ML-r²SCAN predicts that Y2NiRh4Ge3 (P-4m2) has a bulk modulus of 157 GPa.
ML-r²SCAN predicts that MgPt5Ge (Amm2) has an α_V/3 at 300 K of 10.2 ppm/K.
ML-r2SCAN+rVV10 predicts that C14H12S6 (R-3) has an effective mass of a hole (m*_h) of 5.7 mₑ.
ML-r²SCAN predicts that Mn5InMoW4 (P4/mmm) has a predicted energy band gap of 0.00 eV.
ML-HSEsol gives Sr4Hf3TiO12 (Cmc2_1) a predicted energy band gap of 4.63 eV.
ML-r²SCAN gives TiAl4Rh2 (P4_2/mnm) a plasma energy of 3.41 eV.
ML-GGA-PBEsol gives Zn2MnGa (I4/mmm) a modulus of rigidity (G) of 50 GPa.
ML-r2SCAN with HSE06 band edges gives a film of Sc2Pt on α-Ga2O3(0001) (remark: this method failed a lab check) a φ_Bn of -0.06 eV.
ML-r2SCAN with HSE06 band edges predicts that a Si_Ga center in BiGaIr2S6 (P2_1/m) (remark: further charges may be stable) has a (0/+) defect level above the top of the valence band of 1.60 eV.
ML-r²SCAN predicts that melt-quenched amorphous W–Mo–Fe–Si (30 at.% W, 27 at.% Mo, 23 at.% Fe and 20 at.% Si) (remark: a learned potential made the glass) has a ΔE_f of 0.12 eV atom⁻¹.
ML-r2SCAN+rVV10 gives glassy Zr–Ga–As–Te (23 at.% Zr, 6 at.% Ga, 17 at.% As and 54 at.% Te) (remark: a learned potential made the glass) a ΔE_f of -0.41 eV atom⁻¹.
an ML model of a learned potential predicts that amorphous Sb85Al15 oxynitride with 22% N has a dens. of 4.92 g/cm^3.
ML-r2SCAN and r2SCAN+rVV10 gives strontium pyroantimonate weberite a static dielectric constant of 13.3.
ML-r²SCAN predicts that MnCoGe (Pmmn) has a plasma energy of 2.94 eV.
ML-r²SCAN predicts that the (10-1) surface of LiAgSb2Se4 (P21/m) has a surface energy of 0.19 J/m².
ML-r2SCAN with HSE06 band edges predicts that TiNi2Ga on β-Ga2O3(001) (remark: this method failed a lab check) has a φ_Bn of 0.12 eV.
ML-r²SCAN gives a dilute Sc impurity in indium (I4_1/amd) an impurity solution energy relative to its pure element of -0.79 eV.
ML-r2SCAN+rVV10 predicts that a Co2FeAl(100)/hexagonal MoTe2(0001) junction (remark: this method failed a lab check) has a work of separation (WoS) of 1.40 J/m².
ML-HSE06 with spin–orbit coupling gives the In0.5Ga0.5As0.9375Sb0.0625/GaSb interface on InP(001) (remark: this method failed a lab check) a VBO (In0.5Ga0.5As0.9375Sb0.0625 relative to GaSb) of -0.74 eV.
ML-r2SCAN with HSE06 band edges gives a film of HfNi2Ga on InAs(100) (remark: this method failed a lab check) a φ_Bn of -0.48 eV.
ML-HSE06 with spin–orbit coupling gives the Zn0.375Mg0.625S0.9375Te0.0625/In0.0625Ga0.9375As0.4375P0.5625 interface on InP(001) (remark: this method failed a lab check) a VBO (Zn0.375Mg0.625S0.9375Te0.0625 relative to In0.0625Ga0.9375As0.4375P0.5625) of -1.31 eV.
ML-r2SCAN+rVV10 with HSE06 band edges gives monolayer Bi2Se3 on W(110) (remark: this method failed a lab check) a φ_Bn of -0.43 eV.
ML-r2SCAN+rVV10 predicts that the Re(10-10)/α-In2Se3 monolayer (octahedral In down) contact has an unrelaxed work of separation W_sep of 4.57 J/m².
ML-r2SCAN with hybrid band edges, after melting in r2SCAN gives the SiGe/a-SiO2 interface (remark: this method failed a lab check) a conduction band offset (barrier for electrons) of 3.63 eV.
ML-r2SCAN+rVV10 predicts that a TaNi3(010)/Au(110) junction, fit 4 (remark: this method failed a lab check) has a work of separation (WoS) of 3.74 J/m².
ML-r²SCAN predicts that glassy In–As–Se (18 at.% In, 9 at.% As and 73 at.% Se) (remark: a learned potential made the glass) has a static k value of 15.1.
ML-r2SCAN with HSE06 band edges gives Sn on V's site in Ag2VO2(AsO4) (P-1) (in the growth that favours it most) (remark: further charges may be stable) an energy of defect formation with the Fermi level at the gap centre of 2.03 eV.
ML-r2SCAN with HSE06 band edges predicts that a film of ScAu on Ge(100) (remark: this method failed a lab check) has a φ_Bn of 0.25 eV.
ML-r2SCAN with HSE06 band edges gives an Al_Mg center in magnesium cyanamide (P6_3/mmc) (remark: further charges may be stable) a (0/+) defect level above the top of the valence band of 3.54 eV.
ML-r²SCAN gives HBO2 (P21/c) a predicted energy band gap of 7.27 eV.
ML-r²SCAN predicts that LiAg3Zn2Si2Se8 (P-4) has a predicted energy band gap of 1.71 eV.
ML-r2SCAN+U+rVV10 predicts that Rb3In2Br9 (P6_3/mmc) has an effective mass of a hole (m*_h) of 2.18 mₑ.